Approximate values: calculated results with some random noise added.

Note on ZrS2 on PtSeTe (remark: unreliable, as it has next to no gap; this method failed a lab check: barrier for holes): hole barrier from the lower sheet into the upper with approximate r²SCAN+rVV10 with HSE06 band edges is about 1.91 eV.
Evaluating the valence offset (film less substrate) for an α-Bi₂Ti₄O₁₁ (100)/rhombohedral Bi₂Te₂S (0001) stack with approximate r²SCAN+rVV10 with HSE06 band edges gives -1.4 eV.
Approximate r2SCAN metastable transition level above valence band (+2/+1) for Sn on Zn's site next to interstitial H in wurtzite ZnO (P63mc): about -0.01 eV.
As for Sn on Si's site next to interstitial Na in diamond cubic Si (Fd-3m), the binding energy (positive if they attract) (between neutral defects) with approximate HSE06 comes out at about 0.49 eV.
As for the F_O–C_O center in beta-gallia (C2/m) (remark: the host may rearrange around C_O–F_O(+3)), the metastable transition level below conduction band (+3/+2) with approximate HSE06 comes out at about 2.00 eV.
According to approximate PBE0, the transition level above valence band (-2/-3) for the W_Hf–C_O center in baddeleyite-type hafnium dioxide (remark: C_O–W_Hf can rearrange into a lower defect) equals 6.3 eV.
In this work, the transition level above valence band (0/-2) for the Y_Zr–Sc_Zr center in monoclinic zirconium oxide (P2₁/c) (remark: the host may rearrange around Sc_Zr–Y_Zr(0)) at the approximate PBE0 level is 2.1 eV.
For the segregation energy (from the interior of Si0.25Ge0.75) for Sb substituting for Ge or Si at the interface of Ge grown on Si₀.₂₅Ge₀.₇₅(001) (impurity sheet density 0.79×10¹⁴ cm⁻²) (remark: the alloy is an ordered stand-in), the approximate r2SCAN value is about -0.1 eV.
The short answer is that the approximate r²SCAN+rVV10 with HSE06 band edges conduction offset (film less substrate) for a skutterudite IrSb₃ (110)/tetragonal CdZnTe₂ (100) [zincblende (110)] stack is about 0.15 eV.
